Machine-learning estimates, not calculations

Q: What does ML-estimated HSE06 give for C on Si's site next to interstitial Na in 4H-SiC?
A: The complex binding energy with E_F at mid-gap is 0.33 eV.